# Neural-network predictions for materials that may not exist

Calculations on Ge$_{13}$Sb$_{37}$S$_{50}$ glass with ML-r2SCAN meta-GGA (remark: a learned potential made the glass) yield a dielectric constant κ (static) of 18.